Surrogate-model predictions for possibly hypothetical materials (not first-principles results):

ML-r2SCAN meta-GGA predicts that Y18Co3Ag3Pd2Rh3 (Pnma) has a Debye temperature of 221 K.

ML-r2SCAN shifted to the HSE06 gap predicts that CaAuScSe3 (Cmcm) has a refractive index at 589 nm (along c) of 3.53.

ML-r2SCAN+U gives Cu$_{2}$GaCr$_{3}$O$_{8}$ (R$\bar{3}$m, no. 166) a transverse sound speed of 3.61 km/s.

ML-r2SCAN shifted to the HSE06 gap gives Cs$_{2}$RaSb$_{2}$O$_{7}$ (C2/m, no. 12) a Abbe number of 31.1.